{"compound": "GeSO4", "space_group": "Pna21", "method": "ML-HSE06", "predicted energy gap [eV]": 5.85}
{"compound": "BiOCl monolayer in contact with Bi(01-12)", "method": "ML-r²SCAN+rVV10", "W_ad (unrelaxed) [J m⁻²]": 0.24}
{"compound": "PbI2 monolayer in contact with Ir(100)", "method": "ML-r²SCAN+rVV10 with HSE06 band edges", "remark": "this method failed a lab check", "electron Schottky barrier [eV]": 1.03}
{"compound": "LuSn on an amorphous Al2O3 substrate", "method": "ML-r2SCAN", "remark": "a learned potential made the glass; this method failed a lab check", "effective work function [eV]": 3.48}
{"compound": "SrEuO2", "space_group": "C2/m", "method": "ML-r2SCAN", "ΔH_f [eV atom⁻¹]": -2.97}
{"compound": "two-layer MoMgTeO6", "method": "ML-r²SCAN+rVV10", "remark": "this method failed a lab check", "W_sep [J m⁻²]": 0.513}
{"compound": "Lu6Zr21C26", "space_group": "P-4m2", "method": "ML-r2SCAN", "ΔH_f [eV atom⁻¹]": -0.85}
{"compound": "Cd2SnSiP4", "space_group": "I-4", "method": "ML-HSE06", "electronic part of the relative permittivity (ε_el)": 9.3}
{"compound": "CaTi0.75Hf0.25O3/Pb0.5Ca0.5TiO3 interface on a (001) SrZr0.5Hf0.5O3 substrate", "method": "an ML model of a dielectric-dependent hybrid + spin-orbit coupling", "remark": "this method failed a lab check", "conduction band offset (Ca0.5Pb0.5TiO3 relative to CaHf0.25Ti0.75O3) [eV]": -0.33}
{"compound": "Zr5Ir", "space_group": "Cmmm", "system": "(010) surface", "method": "an ML model of the study of adsorption in HSE06+D4 (starting from r²SCAN's structures)", "HSE06-D4 adsorption energy of CO [eV]": -3.80}
{"compound": "monolayer BiOBr on Au(111)", "method": "ML-r²SCAN+rVV10 with HSE06 band edges", "remark": "this method failed a lab check", "electron Schottky barrier [eV]": -0.08}
{"compound": "Li2CrW2O8", "space_group": "P-1", "method": "ML-r²SCAN+U", "remark": "without LO-TO splitting", "maximum zone-center phonon frequency (no LO-TO splitting) [cm^-1]": 867}
{"compound": "amorphous Dy0.6Hf0.4O1.46N0.16 gate dielectric on 4H-SiC", "method": "ML-r²SCAN with hybrid band edges", "remark": "a learned potential made the glass; this method failed a lab check; 4f levels left out", "ΔE_c (Dy0.6Hf0.4O1.46N0.16 relative to 4H-SiC) [eV]": 0.26}
{"compound": "Fe41Ta27Co6H26 glass", "method": "ML-r2SCAN", "remark": "a learned potential made the glass", "mass density [g/cc]": 11.05}
{"compound": "amorphous Si40Y33Ta27 oxynitride with 36% N", "method": "ML-r2SCAN", "remark": "a learned potential made the glass", "predicted E_g including tail states [eV]": 2.88}
{"compound": "SnSe2 monolayer in contact with ZrSiTe", "method": "ML-r²SCAN+rVV10", "W_ad (unrelaxed) [J m⁻²]": 0.26}
{"compound": "c-BN(001) contacted by Pt2Si", "method": "ML-r2SCAN", "interface energy per unit area [J m⁻²]": 4.19}
{"compound": "NaPd3 (0001) surface", "space_group": "P63/mmc", "method": "ML-r2SCAN", "surface energy γ [J m⁻²]": 0.98}
{"compound": "Y3VZn2Fe2O11 (001) surface", "space_group": "C2", "system": "from the bulk band edges", "method": "ML-HSE06", "VBM depth below vacuum [eV]": 4.73}
{"compound": "Zn2OS (110) surface", "space_group": "I-42d", "system": "from the bulk band edges", "method": "ML-r²SCAN+rVV10", "VBM depth below vacuum [eV]": 6.24}
{"compound": "Y2Mo2O9", "space_group": "Pbcn", "method": "ML-r2SCAN", "predicted energy gap [eV]": 3.32}
{"compound": "Bi4SnH2Si4B2O18", "space_group": "P-1", "method": "ML-r²SCAN+U and HSE06", "static k value": 13.5}
{"compound": "HoB21Sb7S23", "space_group": "R3m", "system": "(10-11) surface", "method": "ML-r2SCAN", "surface energy γ [J m⁻²]": 0.71}
{"compound": "CsK2Be3H9", "space_group": "R-3m", "method": "ML-r2SCAN", "effective mass of a hole (m*_h) [mₑ]": 2.43}